ML-r²SCAN predicts that FeCrLi₂Si₂O₈ in R3m, rhombohedral has an ε∞ (r2SCAN) of 3.76.
ML-HSE06, on the structure from r2SCAN gives ThO2 in C2/m a high-frequency dielectric constant (HSE06) of 4.09.
ML-r²SCAN gives GaSiAg₉Te₂S₆ in I4̄2d, tetragonal an electronic contribution to the dielectric constant of 8.2.
ML-HSE06 predicts that Cu₆GeMoS₈ in F4̄3m, cubic has an electronic contribution to the dielectric constant of 6.70.
ML-r²SCAN predicts that InPO₄ in I4₁, tetragonal has an ε∞ (r2SCAN) of 2.91.
ML-r2SCAN+U and HSE06 gives Fe₇V₂Sc₃Sr₆O₂₅ in P6₃mc, hexagonal an electronic contribution to the dielectric constant of 4.48.
ML-r2SCAN0 gives Mg₂AgF₅ in Cmcm, orthorhombic an electronic contribution to the dielectric constant of 2.07.
ML-HSE06 gives Ga₂Cu₂TeS₃ in C2, monoclinic an electronic contribution to the dielectric constant of 7.25.
ML-HSE06 predicts that ReNa₅O₆ in C2/m, monoclinic has an electronic contribution to the dielectric constant of 3.37.
ML-HSE06 predicts that HfTeSe₅ in C2/c, monoclinic has an electronic contribution to the dielectric constant of 11.6.
ML-r²SCAN gives C₃H₅N₅ in C2/c, monoclinic an ε∞ (r2SCAN) of 2.73.
ML-r²SCAN predicts that GaTa₃P₆O₂₄ in R3, rhombohedral has an electronic contribution to the dielectric constant of 3.03.
ML-HSE06 gives LaCaAsSe in R3m, rhombohedral an electronic contribution to the dielectric constant of 7.84.
ML-r2SCAN+U and HSE06 gives Mn₂Na₃PO₆ in C2/m, monoclinic an electronic contribution to the dielectric constant of 3.02.
ML-r2SCANh gives Si₃Ge₆Bi₄O₂₄ in C2/c, monoclinic an electronic contribution to the dielectric constant of 3.51.
ML-r²SCAN gives PbSbO2Cl in C2/m an electronic contribution to the dielectric constant of 5.07.
ML-r2SCAN and r2SCAN+rVV10 predicts that InMnYSe₃ in Cmcm, orthorhombic has an electronic contribution to the dielectric constant of 7.76.
ML-HSE06, on the structure from r2SCAN+rVV10 predicts that NbLi₃S₄ in I4̄2m, tetragonal has a high-frequency dielectric constant (HSE06) of 4.15.
ML-r2SCAN+U and HSE06 gives Sr3NiO4 in I4/mmm an electronic contribution to the dielectric constant of 3.83.
ML-r2SCANh predicts that HfSnO4 in P21/c has an electronic contribution to the dielectric constant of 4.06.
ML-r2SCAN and r2SCAN+rVV10 gives Ba2NCl in R-3m an electronic contribution to the dielectric constant of 4.77.
ML-r²SCAN gives La3BiSe3 in P213 an ε∞ (r2SCAN) of 11.6.
ML-r2SCANh predicts that Ta₅NaK₄O₁₅ in Pmm2, orthorhombic has an electronic contribution to the dielectric constant of 4.42.
ML-HSE06 gives RbV₃[BP₂O₈(OH)₂]₂·2H₂O in C2/m, monoclinic an electronic contribution to the dielectric constant of 2.70.